Rough figures, taken from calculations and perturbed at random.

The approximate HSE06 + SOC result for the conduction-band edge of In₀.₇₅Al₀.₂₅As₀.₇₅P₀.₂₅ above that of In₀.₉₃₇₅Al₀.₀₆₂₅P of an InAlP (In content 93.75%)/In₀.₇₅Al₀.₂₅As₀.₇₅P₀.₂₅ heterostructure, (110) orientation, at the in-plane lattice constant of GaAs₀.₄₃₇₅Sb₀.₅₆₂₅ is about -0.34 eV.
The table lists the approximate HSE06 + SOC conduction-band edge of In₀.₀₆₂₅Al₀.₉₃₇₅P₀.₀₆₂₅Sb₀.₉₃₇₅ above that of In₀.₅Al₀.₅As₀.₅₆₂₅Sb₀.₄₃₇₅ for In0.5Al0.5As0.5625Sb0.4375/In0.0625Al0.9375P0.0625Sb0.9375 on InAs(001) as 0.57 eV.
Estimated conduction-band edge of In₀.₉₃₇₅Al₀.₀₆₂₅Sb above that of In₀.₅₆₂₅Ga₀.₄₃₇₅Sb for In0.5625Ga0.4375Sb/In0.9375Al0.0625Sb on InAs0.0625Sb0.9375(001) (remark: a layer has next to no gap) (approximate HSE06 + SOC): 0.37 eV.
Applied to a β-Al₀.₅In₀.₂₅Ga₁.₂₅O₃/β-(Al₀.₂₅Ga₀.₇₅)₂O₃ heterostructure, (001) orientation, at the in-plane lattice constant of β-Al₀.₅Ga₁.₅O₃, approximate dielectric-dependent hybrid + SOC gives the conduction-band edge of β-Al₀.₅Ga₁.₅O₃ above that of β-Al₀.₅In₀.₂₅Ga₁.₂₅O₃ as about 0.2 eV.
For a system consisting of AlAs0.75Sb0.25/In0.3125Al0.6875As on InP(001), the approximate HSE06 + SOC conduction-band edge of In₀.₃₁₂₅Al₀.₆₈₇₅As above that of AlAs₀.₇₅Sb₀.₂₅ is -0.03 eV.
The predicted conduction-band edge of In₀.₆₂₅Al₀.₃₇₅As above that of In₀.₈₇₅Ga₀.₁₂₅P for an InGaP (In content 87.5%)/InAlAs (In content 62.5%) heterostructure, (110) orientation, at the in-plane lattice constant of InP, using approximate HSE06 + SOC, is 0.1 eV.
Using approximate dielectric-dependent hybrid + SOC, we find that the conduction-band edge of β-Al₀.₅Ga₁.₅O₃ above that of β-Al₁.₅In₀.₅O₃ for a β-(Al₀.₇₅In₀.₂₅)₂O₃/β-(Al₀.₂₅Ga₀.₇₅)₂O₃ heterostructure, (010) orientation, at the in-plane lattice constant of β-Al₁.₅In₀.₅O₃ is -0.10 eV.
With the approximate HSE06 + SOC functional, the conduction-band edge of Cd₀.₁₂₅Mg₀.₈₇₅S₀.₄₃₇₅Te₀.₅₆₂₅ above that of ZnTe for a ZnTe/Cd₀.₁₂₅Mg₀.₈₇₅S₀.₄₃₇₅Te₀.₅₆₂₅ heterostructure, (001) orientation, at the in-plane lattice constant of ZnTe works out to about -0.17 eV.
The approximate HSE06 + SOC prediction for the conduction-band edge of Al₀.₈₁₂₅Ga₀.₁₈₇₅Sb above that of Al₀.₉₃₇₅Ga₀.₀₆₂₅As₀.₁₂₅Sb₀.₈₇₅ of an Al₀.₉₃₇₅Ga₀.₀₆₂₅As₀.₁₂₅Sb₀.₈₇₅/AlGaSb (Al content 81.25%) heterostructure, (001) orientation, at the in-plane lattice constant of InAs is 0.2 eV.
Checked the approximate HSE06 + SOC conduction-band edge of GaN above that of In₀.₁₈₇₅Ga₀.₈₁₂₅N for an InGaN (In content 18.75%)/GaN heterostructure, (0001) orientation, at the in-plane lattice constant of GaN and got about 0.42 eV.
For a KTaO₃/SrSnO₃ heterostructure, (001) orientation, at the in-plane lattice constant of KTaO₃ (remark: this method failed a lab check: barrier for electrons), the conduction-band edge of SrSnO₃ above that of KTaO₃ at the approximate dielectric-dependent hybrid + SOC level of theory is 0.4 eV.
Estimated conduction-band edge of ZnSe above that of Zn₀.₅₆₂₅Mg₀.₄₃₇₅S₀.₆₈₇₅Se₀.₃₁₂₅ for a Zn₀.₅₆₂₅Mg₀.₄₃₇₅S₀.₆₈₇₅Se₀.₃₁₂₅/ZnSe heterostructure, (001) orientation, at the in-plane lattice constant of ZnSe (approximate HSE06 + SOC): about -0.5 eV.
Evaluating the conduction-band edge of β-Al₀.₇₅Ga₁.₂₅O₃ above that of β-Al₁.₅In₀.₂₅Ga₀.₂₅O₃ for β-Al1.5In0.25Ga0.25O3/β-Al0.75Ga1.25O3 on β-Ga2O3(−201) with approximate dielectric-dependent hybrid + SOC gives about -0.45 eV.
